Estimates for ideal, clean interfaces

estimated r2SCAN+rVV10 gives Pbam Ru5Si3(110) on I-42d CdSiAs2(110) (remark: this method failed a lab check: work of separation) a work of separation of 2.73 J/m². estimated r2SCAN+rVV10 gives P4/mmm MnIr(112) on P-3m1 HfSe2(0001) (remark: this method failed a lab check: work of separation) a work of separation of 1.12 J/m². estimated r2SCAN+rVV10 gives tetragonal Hf3Te2 (001) on B1 MgO (100) (remark: this method failed a lab check: work of separation) a work of separation of 0.37 J/m². estimated r2SCAN+rVV10 gives pyrite-type PtAs2 (110) on rhombohedral CsICl2 (01-12) a work of separation of 0.76 J/m². estimated r2SCAN+rVV10 gives cubic BaSnO3 (100) on orthorhombic Sr3As4 (110) a work of separation of 1.59 J/m². estimated r2SCAN+rVV10 gives face-centered cubic Ag (110) on hexagonal BaAg5 (0001) a work of separation of 1.89 J/m². estimated r2SCAN+rVV10 predicts that CuAu-I-type MnPt (110) on orthorhombic La2TiO5 (001) (remark: this method failed a lab check: work of separation) has a work of separation of 1.87 J/m². estimated r2SCAN+rVV10 predicts that cubic Ca (110) on orthorhombic LaGaO3 (100) (remark: this method failed a lab check: work of separation) has a work of separation of 1.78 J/m². estimated r2SCAN+rVV10 predicts that cubic BaSnO3 (100) on cubic Li2S (111) has a work of separation of 1.21 J/m². estimated r2SCAN+rVV10 gives R32 Ni3Se2(11-20) on Fm-3m ZrO2(110) (remark: this method failed a lab check: work of separation) a work of separation of 1.77 J/m². estimated r2SCAN+rVV10 predicts that cubic VN (100) on cubic GaAs (110) (remark: this method failed a lab check: work of separation) has a work of separation of 0.78 J/m². estimated r2SCAN+rVV10 predicts that tetragonal W2B (211) on cubic Fe (100) has a work of separation of 4.82 J/m².